Estimates, from a fitted model

For each compound: ML-estimated Debye temperature Θ_D [K]; ML-estimated enthalpy of formation from the elements [eV/atom]; ML-estimated highest zone-center phonon frequency [cm⁻¹]; ML-estimated atomic volume [Å³/atom]; ML-estimated coefficient of thermal conductivity [W/m·K]
NaGdS0.2O1.8: 390 -3.0 520 15.29 2.35
Ti2Sn4Pt3: 290 -0.75 220 20.6 5.2
CaYbMg2Ga4: 290 -0.43 270 21.4 23.5
PrPTe: 260 -1.4 330 26.1 1.62
MgNiSb: 350 -0.41 250 18.48 59
Ni0.27Mo0.73: 440 -0.03 300 14.27 18.9
TbSiB2Ir2: 340 -0.77 800 13.53 13.5
NaRuO3: 490 -1.4 660 11.05 6.3